# Machine-learning estimates

According to ML-r2SCAN + SOC, SrLaLiTeSe2 (space group Cmcm) has a valence spin splitting of 0.0 meV.